Neural-network predictions (not simulated directly):

KNbO3/BiYO3 interface grown on BiAl0.5Lu0.5O3(001)
functional: an ML model of a dielectric-dependent hybrid + SOC
remark: this method failed a lab check
electron barrier from the first layer into the second: 1.79 eV

Pt(110)/ML SnSe2
functional: ML-r²SCAN+rVV10 with HSE06 band edges
remark: this method failed a lab check
electron barrier: 0.12 eV

hexagonal La4Mn3ScO12 (space group P6222)
functional: ML-r²SCAN+U
hole mass: 3.5 m_e

P63/mmc Ti2AlN(10-10) on Cmcm La3TaO7(001), fit 2
functional: ML-r²SCAN+rVV10 with HSE06 band edges
remark: this method failed a lab check
electron barrier: 0.95 eV

non-crystalline N15O6Sr79 (2.502 g/cc)
functional: ML-r²SCAN+rVV10
remark: a learned potential made the glass
formation energy: -0.42 eV/atom

monoclinic KMnYO3 (space group Cc)
functional: ML-r2SCAN meta-GGA
electronic permittivity: 3.62

tetragonal CoPdRh (space group P4/mmm)
functional: ML-r2SCAN meta-GGA
formation energy: 0.02 eV per atom

BaMgGeO4 (space group P63)
functional: ML-HSE06 hybrid DFT
predicted band gap: 5.47 eV

Zn(0001)/ML GaS
functional: ML-r²SCAN+rVV10
unrelaxed work of separation: 0.32 J/m²

orthorhombic Cu2H3WO3 (space group Cmmm)
functional: ML-r²SCAN, with HSE06's ε∞
static dielectric constant: 11.1

orthorhombic Hf7Sn8GeO32 (space group Fmmm)
functional: ML-HSE06 hybrid DFT
predicted band gap: 3.95 eV

rhombohedral YGaNi2 (space group R3m), neutral Ni vacancy defect, Ni-rich conditions
functional: ML-r2SCAN meta-GGA
formation energy: 0.76 eV

cubic IrSbTe (space group P213), substitutional F on the Te site, in the growth environment that most promotes this defect
functional: ML-r²SCAN with HSE06 band edges
remark: further charges may be stable
formation energy with Fermi level in mid gap: 2.17 eV

orthorhombic In2SbN (space group Pmn21), (010) surface
functional: ML-r2SCAN meta-GGA
surface energy: 0.46 J/m²

InGaAs (In content 43.75%)/Zn0.125Mg0.875S0.125Se0.875 interface grown on InP(110)
functional: ML-HSE06 + SOC
remark: this method failed a lab check
hole barrier from the first layer into the second: 1.81 eV

Pd2As on AlAs(110)
functional: ML-r2SCAN meta-GGA
interface energy: 0.58 J/m²